Estimates, from a fitted model

Columns: ML-estimated band gap [eV]; ML-estimated T_m [K]; ML-estimated highest Γ-point phonon frequency [cm-1]; ML-estimated average atomic volume [Å³]
V₀.₇Ag₀.₃F₃ = 2.4 720 739 13.62
HoSe₂Pb₃Cl₆ = 2.4 890 255 26.7
Cs2Ba2.8Sr0.2P4O14 = 6.4 1400 1137 17.52
S5Cu6PF = 2.1 1200 557 16.19
Bi₀.₉As₀.₁Sb₂Se₄F (C2/m, monoclinic) = 1.1 830 269 25.7
SnZnTl₂Te₄ (I4̄2m, tetragonal) = 0.66 940 194 31.1
TlCl₀.₁Br₀.₉ = 2.8 690 56.6 32.1
CoSnSc₂O₆ = 2.9 2100 685 11.42